# Output of a DFT surrogate for known or invented materials

* Sn (101) on HfGeO4 (001): ML-r²SCAN+rVV10 (remark: this method failed a lab check) ideal work of separation 0.44 J m-2
* TbHg (100) on SrF2 (111): ML-r²SCAN+rVV10 (remark: this method failed a lab check) ideal work of separation 0.86 J m-2
* Fd-3m ZnAl2O4(100) on Pm-3m SrTiO3(100): ML-r²SCAN+rVV10 (remark: this method failed a lab check) ideal work of separation 2.30 J m-2
* Na (110) on TiPtSn (110), coincidence cell 2: ML-r²SCAN+rVV10 (remark: this method failed a lab check) ideal work of separation 1.36 J m-2
* LaZn (100) on CaZn2P2 (0001), coincidence cell 3: ML-r²SCAN+rVV10 (remark: this method failed a lab check) ideal work of separation 1.95 J m-2
* SrTiO3 (110) on TaON (111): ML-r²SCAN+rVV10 (remark: this method failed a lab check) ideal work of separation 2.06 J m-2
* Ni3Se2 (10-11) on Ti2AlC (0001): ML-r²SCAN+rVV10 (remark: this method failed a lab check) ideal work of separation 3.55 J m-2
* I4/mmm In(001) on F-43m ZnSe(110): ML-r²SCAN+rVV10 (remark: this method failed a lab check) ideal work of separation 0.43 J m-2
* Pm-3m TiTc(110) on Fm-3m Rh2P(111): ML-r²SCAN+rVV10 (remark: this method failed a lab check) ideal work of separation 4.04 J m-2
* PbF2 (110) on AgGaTe2 (110): ML-r²SCAN+rVV10 (remark: this method failed a lab check) ideal work of separation 0.55 J m-2
* CuInSe2 (101) on BAs (110): ML-r²SCAN+rVV10 (remark: this method failed a lab check) ideal work of separation 0.90 J m-2
* IrGe (001) on TiN (100), coincidence cell 2: ML-r²SCAN+rVV10 (remark: this method failed a lab check) ideal work of separation 1.66 J m-2
* Ag2F (10-10) on ZnPtF6 (01-12): ML-r²SCAN+rVV10 (remark: this method failed a lab check) ideal work of separation 0.69 J m-2
* Fm-3m TaC(100) on R-3m Sr2NI(10-14): ML-r²SCAN+rVV10 (remark: this method failed a lab check) ideal work of separation 0.98 J m-2
* Mo2GaC (0001) on SrO (100): ML-r²SCAN+rVV10 (remark: this method failed a lab check) ideal work of separation 1.13 J m-2
* Pm-3m ZrRh3(100) on Pa-3 RuS2(100): ML-r²SCAN+rVV10 (remark: this method failed a lab check) ideal work of separation 3.22 J m-2
* Fm-3m TiC(100) on R3m GeTe(11-20): ML-r²SCAN+rVV10 (remark: this method failed a lab check) ideal work of separation 0.88 J m-2
* AgAlSe2 (101) on LiAlSi (110): ML-r²SCAN+rVV10 (remark: this method failed a lab check) ideal work of separation 0.93 J m-2
* VB (010) on LaRh (010): ML-r²SCAN+rVV10 (remark: this method failed a lab check) ideal work of separation 2.79 J m-2
* Ta5Si3 (110) on MgSb2O6 (001): ML-r²SCAN+rVV10 (remark: this method failed a lab check) ideal work of separation 5.05 J m-2
* ThIr5 (10-10) on Cr (100): ML-r²SCAN+rVV10 (remark: this method failed a lab check) ideal work of separation 4.28 J m-2
* Fddd TiSi2(010) on R-3 La4Ti3O12(01-12): ML-r²SCAN+rVV10 (remark: this method failed a lab check) ideal work of separation 1.49 J m-2
* LuPd (111) on rhombohedral BaTiO3 (11-20): ML-r²SCAN+rVV10 (remark: this method failed a lab check) ideal work of separation 2.13 J m-2
* Ge2Sb2Te5 (0001) on AgCuS (001): ML-r²SCAN+rVV10 (remark: this method failed a lab check) ideal work of separation 0.55 J m-2